ZnF$_2$ (110) with a Ni (001) overlayer
functional: ML-r2SCAN+rVV10 with HSE06 band edges
electron barrier: 1.71 eV

Sb(0001) on Hf-ended SrHfO3(101) (orthorhombic perovskite structure)
functional: ML-r2SCAN+rVV10 with HSE06 band edges
electron barrier: 3.44 eV

MgGa$_2$O$_4$ (001) with a CoAl (110) overlayer
functional: ML-r2SCAN+rVV10 with HSE06 band edges
electron barrier: 1.36 eV

Li-terminated LiAlO$_2$ (101) with a Hf (0001) overlayer
functional: ML-r2SCAN+rVV10 with HSE06 band edges
electron barrier: 1.49 eV

LiYF$_4$ (101) with a Pb (111) overlayer
functional: ML-r2SCAN+rVV10 with HSE06 band edges
electron barrier: 3.83 eV

WO$_3$ (001) with a Sb (0001) overlayer
functional: ML-r2SCAN+rVV10 with HSE06 band edges
electron barrier: 0.36 eV

Li$_3$PO$_4$ (110) with a Cu$_3$Au (111) overlayer
functional: ML-r2SCAN+rVV10 with HSE06 band edges
electron barrier: 4.86 eV

LiNbO$_3$ (11$\bar{2}$0) with a Cr (110) overlayer
functional: ML-r2SCAN+rVV10 with HSE06 band edges
electron barrier: 0.71 eV